ML estimates:

[ML-hybrid DFT (HSE06)] a-Si0.67La0.33O1.701N0.09 (remark: a learned potential made the glass): predicted energy gap including band tails = 5.19 eV
[ML-HSE06 + spin-orbit coupling] In0.1875Ga0.8125As0.5P0.5/aluminum arsenide, coherently strained to (001)-oriented GaAs (remark: this method failed a lab check): valence band lineup (In0.1875Ga0.8125As0.5P0.5 measured from AlAs) = 0.38 eV
[ML-DFT (r2SCAN)] Cr [Im-3m], dilute Pd solute: E_sol relative to the pure solute element = 0.51 eV
[ML-DFT (r2SCAN)] B2 Fe1 Ni1 (1 0 0) surface [Cm]: vacuum work function = 4.98 eV
[ML-DFT (r2SCAN)] BaLaAl2P2Pd2 [Cmm2]: predicted energy band gap = 0.00 eV
[ML-r2SCAN+rVV10] CsSc5Al2Hf2N10 [P-3m1]: m_e* = 0.47 m_0
[ML-r2SCAN+rVV10] As4 Ca3 In2 [Pnnm]: m_e* = 0.146 m_0
[ML-DFT (r2SCAN)] Ir4 Re21 V7 [P-3m1]: predicted energy band gap = 0.00 eV
[ML-DFT (PBEsol)] FeCoBe [Fmmm], (111) surface: vacuum work function = 4.49 eV
[ML-r2SCAN+rVV10] P6/mmm ThIr5(0001) on F-43m boron nitride (110) (remark: this method failed a lab check): separation work = 2.35 J/m²
[ML-r2SCAN with HSE06 band edges] Na2 O6 Si1 Te1 [R3], missing Te atom (remark: further charges may be stable): (0/+) CTL above the VBM = 2.24 eV
[ML-DFT (r2SCAN)] KBaPuO4 [I4mm]: m_e* = 9.2 m_0